Machine-learning estimates, not calculations

surrogate r2SCAN+rVV10 gives Fm-3m HfB12(110) on F-43m InSb(110) (remark: this method failed a lab check: work of separation) an interface separation energy of 1.62 J/m^2.

surrogate r2SCAN+rVV10 gives a film of cubic FeNi$_{3}$ (100) on orthorhombic SrHfO$_{3}$ (010) (remark: this method failed a lab check: work of separation) an interface separation energy of 1.7 J/m^2.

surrogate r2SCAN+rVV10 gives Pm-3m YZn(110) on Fd-3m ZnGa2O4(110) (remark: this method failed a lab check: work of separation) an interface separation energy of 2.9 J/m^2.

surrogate r2SCAN+rVV10 predicts that a film of fcc Pd (100) on cubic CoGa (110) has an interface separation energy of 3.93 J/m^2.

surrogate r2SCAN+rVV10 gives a film of trigonal TiS$_{2}$ (0001) on monoclinic Y$_{2}$GeO$_{5}$ (20-1) an interface separation energy of 0.39 J/m^2.

surrogate r2SCAN+rVV10 gives a film of hexagonal AlB$_{2}$ (0001) on trigonal Ti$_{3}$O (0001) an interface separation energy of 7.16 J/m^2.

surrogate r2SCAN+rVV10 gives a film of hexagonal Zn (10-10) on tetragonal Nb$_{4}$N$_{5}$ (100) an interface separation energy of 1.57 J/m^2.

surrogate r2SCAN+rVV10 gives a film of cubic ScAl$_{3}$ (100) on bcc Na (100) an interface separation energy of 1.03 J/m^2.